# Learned estimates of DFT results

ML-r²SCAN gives Sr3Pd2P3 (space group Cmcm) a reflectance at the dip minimum of 31 %. ML-r²SCAN gives Ti3Ga2C2 (space group R-3m) a reflectance at the dip minimum of 46 %. ML-r²SCAN gives Ba2NiPtZn6 (space group Fm-3m) a reflectance at the dip minimum of 39 %. ML-r²SCAN predicts that VRuIrZn (space group F-43m) has a reflectance at the dip minimum of 60 %. ML-r²SCAN predicts that Fe2Mg3In (space group P6/mmm) has a reflectance at the dip minimum of 50 %. ML-r²SCAN predicts that Zr4CoNi3 (space group P4/mmm) has a reflectance at the dip minimum of 42 %. ML-r²SCAN predicts that Nb12GaAg2SbAs2P6 (space group P-6m2) has a reflectance at the dip minimum of 46 %. ML-r²SCAN+U+rVV10 gives Ca4Ni2BrClO6 (space group P4/nmm) a reflectance at the dip minimum of 8 %. ML-r²SCAN predicts that YPdAu4Ga2 (space group R-3m) has a reflectance at the dip minimum of 48 %. ML-r²SCAN+rVV10 gives NbAg15Te5Se8 (space group P-4) a reflectance at the dip minimum of 24 %. ML-r²SCAN predicts that La7Y7Ta4CrIn7Au7 (space group P3) has a reflectance at the dip minimum of 48 %. ML-r²SCAN predicts that Pd5Al2 (space group Cccm) has a reflectance at the dip minimum of 54 %. ML-r²SCAN+rVV10 predicts that CsRb2Ag2Br7 (space group I4/mmm) has a reflectance at the dip minimum of 3 %. ML-r²SCAN predicts that CaMg2Ni2 (space group I4/mmm) has a reflectance at the dip minimum of 59 %. ML-r²SCAN gives NiIrGa2 (space group Fm-3m) a reflectance at the dip minimum of 40 %. ML-r²SCAN predicts that ScIrCu4ZnGa (space group P4/mmm) has a reflectance at the dip minimum of 46 %.